Estimates, from a fitted model

# ML-estimated band gap [electronvolts]; ML-estimated bulk modulus [gigapascals]; ML-estimated Young's modulus [gigapascals]; ML-estimated volume per atom [Å³]
Cu₀.₇₅Ni₀.₂₅PbO₃ | 1.29, 120, 112, 12.0
BaMnSF | 2.04, 56, 74, 21
H2RuO3 | 1.16, 110, 125, 8.4
Ga₀.₃₆In₀.₆₄P | 1.78, 75, 99, 23
Cs₃Bi₃P₄S₁₆ | 2.16, 18, 27.5, 27
KEr₂AsS₇ | 2.44, 37, 48.1, 24
Pr₂₀Te₁₂Cl₄O₆₃ | 3.76, 120, 131, 14.7
Sb₁.₈₄Bi₀.₁₆S₃ (space group No. 62) | 1.53, 30, 40.1, 24
NaCdAuO₃ | 2.19, 79, 79, 13.7
CsKPtBr₆ | 1.73, 12, 15.6, 33
Sn₂S₂.₆O₀.₄ | 1.33, 30, 44.1, 23
SnPd2S6 | 1.24, 40, 62, 20
K₀.₉₈GeCu₀.₀₂AuS₃ | 2.39, 20, 26.3, 25
LaTi₂MnCuSe₅ | 0.78, 66, 82, 21
ZnFe₀.₀₃V₁.₉₇O₆ | 1.95, 78, 90, 11.2
ReB₀.₀₆H₄N₀.₉₄O₄ | 4.23, 18, 27.5, 11.2
SrBAsF₁₀ | 7.82, 21, 28.2, 14.5
MoS₅H₄ | 2.46, 11, 16.9, 18.4
Ga₀.₉₅Al₀.₀₅CuO₂ | 2.55, 190, 166, 11.2
RbGaSe₂ | 2.71, 24, 29.5, 30
Ba₀.₉₅Nd₀.₀₅Ir₄In₂Ge₄ | 0.23, 140, 161, 19.4
Sr₀.₀₅Cd₀.₉₅Se | 1.87, 52, 39.6, 28
Na₂Ag₀.₀₅Ca₀.₉₅V₄O₁₂ | 2.58, 49, 65, 14.4
YTlTe₂ | 1.03, 33, 49.7, 34
Zr₀.₁₈Si₀.₈₂Se₂ | 1.65, 17, 25.3, 28
Ba3Sn0.28Bi2.72Se8 | 0.87, 39, 51, 31
PPbSe₂.₉₂S₀.₀₈ | 1.83, 34, 34.7, 26
Ba₄GeP₄ | 1.15, 40, 56, 31
Cs₃Ca₃InP₄ | 1.60, 28, 36.7, 32
In₀.₅₃Ga₀.₃₇Al₀.₁P₀.₀₆As₀.₉₄ | 1.02, 67, 86, 25
AgS₂Ti | 0.70, 76, 76, 18.0
Cs₀.₅₁Rb₂.₄₉Bi₂Br₉ | 2.58, 12, 16.9, 38